Estimated by a model fitted to DFT

1. Cu2ZnSiTe4 (103)/Cu2CdSiTe4 (103) junction: surrogate r2SCAN+rVV10 work of separation (WoS) 1.23 J m⁻²
2. Pm-3m SmRh(111) on Fm-3m Cu(100): surrogate r2SCAN+rVV10 work of separation (WoS) 3.12 J m⁻²
3. MnSb (10-10)/MgRh2O4 (100) junction: surrogate r2SCAN+rVV10 (remark: this method failed a lab check: work of separation) work of separation (WoS) 2.98 J m⁻²
4. Ag3Sn (001)/PtSn2 (111) junction: surrogate r2SCAN+rVV10 work of separation (WoS) 1.18 J m⁻²
5. Fe3Al (100)/Pt2Si (101) junction: surrogate r2SCAN+rVV10 work of separation (WoS) 3.48 J m⁻²
6. Rb3AuO (100)/ZnO (11-20) junction: surrogate r2SCAN+rVV10 work of separation (WoS) 1.13 J m⁻²
7. CoPt (001)/InTe (100) junction: surrogate r2SCAN+rVV10 work of separation (WoS) 2.38 J m⁻²
8. La(001) on Li3PO4(110) (lithiophosphate structure): surrogate r2SCAN+rVV10 (remark: this method failed a lab check: a work of adhesion's change between two substrates) interfacial cleavage energy 0.52 J m⁻²